Properties predicted by machine learning for possibly hypothetical materials

compound & symmetry & system & method & remark & result \\
\hline
AgAlSnS4 & Imma & - & ML-DFT-r2SCAN & - & electron effective mass 0.26 m_e \\
C13H6S12 & P-1 & - & ML-r2SCAN+rVV10 & - & bulk modulus 13 GPa \\
amorphous Co79Zr14Mo7 & - & - & ML-DFT-r2SCAN & a learned potential made the glass; the modulus is about 15% above a fully relaxed glass's & Young's modulus 142 GPa \\
Rh2VTe2 & Pbam & - & ML-DFT-r2SCAN & - & resistivity at 300 K 120 μΩ cm \\
Fm-3m TiN(100) on I-43m Li3NbO4(100) & - & - & ML-r2SCAN+rVV10 & this method failed a lab check & work of separation 1.4 J/m² \\
LaAlO3 & Pnma & - & ML-DFT-r2SCAN & - & mean lattice thermal conductivity with one isotope of each element at 300 K by the Boltzmann equation in r2SCAN 9 W/(m K) \\
Ti5Pd4Pt(112) slab & P4/mmm & - & an ML model of the study of adsorption in HSE06+D4 (starting from r2SCAN's structures) & - & adsorption energy of O by HSE06+D4 -2.9 eV \\
amorphous Hf0.43Zr0.29Sc0.15Si0.13O1.925 & - & - & ML-DFT-r2SCAN & a learned potential made the glass & static dielectric constant 18 \\
hexagonal SrAgP (0001) with a hexagonal Li3P (0001) overlayer & - & - & ML-r2SCAN+rVV10 with HSE06 band edges & - & valence offset (film less substrate) -1.3 eV \\
YNb3BiSb3O18 & R-3m & Bi-on-Nb antisite defect & ML-DFT-HSE06 & further charges may be stable & transition level above valence band (0/-1) 1.4 eV \\
Mg2ZnGe2O7 & P-421m & - & ML-DFT-r2SCAN & without LO-TO splitting & highest zone-center phonon 854 cm-1 \\
amorphous Zn0.52Si0.43La0.05O1.455 & - & - & ML-r2SCAN+rVV10 & a learned potential made the glass & Young's modulus 78 GPa \\